Properties predicted by machine learning for materials that may not exist (not calculations)

1. CdCa$_2$O$_3$ [Cmc2$_1$, #36], temperature: 300: ML-r²SCAN mean lattice thermal conductivity with one isotope of each element at 300 K by the Boltzmann equation in r2SCAN 11.3 W/(m K)
2. HNd2TaO6 [C2/m], at 300 K: ML-r²SCAN isotopically pure lattice thermal conductivity 4.7 W/(m K)
3. SnCaSiS$_4$ [P2$_1$/m, #11], at 300 kelvin: ML-r2SCAN+rVV10 isotopically pure lattice thermal conductivity 1.04 W/(m K)
4. Ba$_3$BP$_3$O$_{12}$ [Ibca, #73], at 300 kelvin: ML-r²SCAN isotopically pure lattice thermal conductivity 0.85 W/(m K)